Learned estimates of DFT results for materials that may not exist.

Crystal	Symmetry	System	Functional	Remark	Result
Ge3N4	P31c	Sb on Ge's site	an ML model of the study of a defect (r²SCAN, against HSE06's band edges)	further charges may be stable	defect's formation energy in mid-gap, under the growth that favours it 2.30 eV
rhombohedral B2 Ba1 O7 Sb2	R32, rhombohedral	Ge at the B position, in the growth that favours it most	ML-r²SCAN with HSE06 band edges	further charges may be stable	formation energy with Fermi level in mid gap 1.55 eV
triclinic Mo2 Ru1 Se4	P-1, triclinic	S at the Se position, in the growth that favours it most	ML-r²SCAN with HSE06 band edges	further charges may be stable	formation energy with Fermi level in mid gap 0.03 eV
tetragonal Ho1 P1 Se4	I4₁/amd, tetragonal	interstitial Se, in the growth that favours it most	ML-r²SCAN with HSE06 band edges	further charges may be stable	formation energy with Fermi level in mid gap 1.39 eV
Mg3GaN3	P63/mmc	N on Ga's site, in the growth that favours it most	ML-r²SCAN with HSE06 band edges	further charges may be stable	formation energy with Fermi level in mid gap 5.45 eV
NbS3	P-1	Ba on S's site, in the growth that favours it most	ML-r²SCAN+rVV10 with HSE06 band edges	further charges may be stable	formation energy with Fermi level in mid gap 3.06 eV
Ba2SrO3	Immm	Ga on Sr's site, in the growth that favours it most	ML-r²SCAN with HSE06 band edges	further charges may be stable	formation energy with Fermi level in mid gap 0.90 eV
triclinic La4 O12 Zr3	P1, triclinic	Cl at the O position, in the growth that favours it most	ML-r²SCAN with HSE06 band edges	further charges may be stable	formation energy with Fermi level in mid gap 0.37 eV
cubic Mg1 S4 Yb2	Fd-3m, cubic	interstitial S, in the growth that favours it most	ML-r²SCAN+rVV10 with HSE06 band edges	further charges may be stable	formation energy with Fermi level in mid gap 1.34 eV
cubic Fe1 S1 Se1	P2₁3, cubic	Co at the Fe position, in the growth that favours it most	ML-r²SCAN with HSE06 band edges	further charges may be stable	formation energy with Fermi level in mid gap 0.15 eV
BaB2C2	I4/mcm	interstitial B, in the growth that favours it most	ML-r²SCAN with HSE06 band edges	further charges may be stable	formation energy with Fermi level in mid gap 2.36 eV
monoclinic P2 S6 Sr2	P2₁/c, monoclinic	P vacancy, in the growth that favours it most	ML-r²SCAN with HSE06 band edges	further charges may be stable	formation energy with Fermi level in mid gap 1.87 eV
Bi2W2O9	Pbcn	N on O's site, in the growth that favours it most	ML-r²SCAN with HSE06 band edges	further charges may be stable	formation energy with Fermi level in mid gap 2.85 eV
trigonal Ac1 H8 Li2 Rh1	P-3m1, trigonal	Mg at the Li position, in the growth that favours it most	ML-r²SCAN with HSE06 band edges	further charges may be stable	formation energy with Fermi level in mid gap -0.27 eV
cubic Ga14 In1 P17 Sc2	F-43m, cubic	C at the P position, in the growth that favours it most	ML-r²SCAN with HSE06 band edges	further charges may be stable	formation energy with Fermi level in mid gap 1.42 eV
monoclinic Cr1 Li3 Na1 O6 Sb1	C2, monoclinic	Y at the Na position, in the growth that favours it most	ML-r²SCAN with HSE06 band edges	further charges may be stable	formation energy with Fermi level in mid gap 1.62 eV
trigonal Ba2 Ca1 Te3	P-3m1, trigonal	O at the Te position, in the growth that favours it most	ML-r²SCAN+rVV10 with HSE06 band edges	further charges may be stable	formation energy with Fermi level in mid gap 1.89 eV
Sr2TmNbO6	Fm-3m	Tm on Sr's site, in the growth that favours it most	ML-r²SCAN with HSE06 band edges	further charges may be stable	formation energy with Fermi level in mid gap -0.07 eV
orthorhombic Fe1 O6 Pd1 Pt1 Ti1	Cccm, orthorhombic	interstitial O, in the growth that favours it most	ML-r²SCAN with HSE06 band edges	further charges may be stable	formation energy with Fermi level in mid gap 2.00 eV
Cu2InAlTe4	I-4	Si on Al's site	an ML model of the study of a defect (r²SCAN+rVV10, against HSE06's band edges)	further charges may be stable	defect's formation energy in mid-gap, under the growth that favours it 0.79 eV
zinc telluride	-	interstitial Te, in the growth that favours it most	ML-r²SCAN+rVV10 with HSE06 band edges	further charges may be stable	formation energy with Fermi level in mid gap 2.80 eV
hexagonal Ge1 Mg1 S3	P6₃/m, hexagonal	interstitial Mg, in the growth that favours it most	ML-r²SCAN with HSE06 band edges	further charges may be stable	formation energy with Fermi level in mid gap 1.02 eV
tetragonal dicalcium silicate	I4/mmm, tetragonal	Pd at the Ca position, in the growth that favours it most	ML-r²SCAN with HSE06 band edges	further charges may be stable	formation energy with Fermi level in mid gap 2.09 eV
Be3CdPo4	I-42m	interstitial H	an ML model of the study of a defect (r²SCAN, against HSE06's band edges)	further charges may be stable	defect's formation energy in mid-gap, under the growth that favours it 1.31 eV